Estimates, from a fitted model

# ML-estimated thermal conductivity [W/m·K]; ML-estimated elastic modulus [GPa]
Ir0.91Se1.9S0.1: 4.6, 120
Hf4NiSb2: 9, 170
AsBiSe5N2: 1.0, 31.3
hexagonal Gd0.94Eu0.06H3O3 (P6_3/m): 3.0, 81
La3Mn2Nb3O14: 1.7, 162
Rb12DyAl2Sb7: 0.50, 19.9
Rb3Hg9Sb7: 2.7, 22.9
monoclinic tellurium tetrabromide (P2/c): 0.54, 14.5